ML estimates for known or invented materials (not simulated directly):

Within ML-DFT-r2SCAN, Ru with Mg in solid solution (800 K) is found to have a free energy of segregation to grain boundaries of -0.56 eV.
Within ML-r2SCAN+rVV10 with HSE06 band edges, P-421m BaTe3(100) on Pnma Sr3SiO(001), fit 2 is found to have a valence offset (film less substrate) of -1.03 eV.
Within ML-r2SCAN with HSE06's shift, amorphous Ge16Se60S24 (remark: a learned potential made the glass; this method failed a lab check) is found to have a predicted Tauc gap of 1.84 eV.
a (110)-oriented cubic NiAcGe3 surface [Pm-3n] was studied in ML-DFT-r2SCAN, where its surface energy equals 0.76 J/m2.
monoclinic KAsS2 [C2/c] was studied in ML-r2SCAN+rVV10, where its hole mass equals 1.93 m_e.
Within ML-DFT-r2SCAN, Ba3NbF10 [Cmcm] is found to have an electron effective mass of 21.8 m_e.
Within ML-r2SCAN+D4, the (0001) surface of Y2Bi2As2Se3 [P-3m1] is found to have an ionization potential of 6.12 eV.
Within ML-r2SCAN+rVV10, a neutral In vacancy in NaLiIn [P-62m] (In-rich) is found to have a formation energy of 1.29 eV.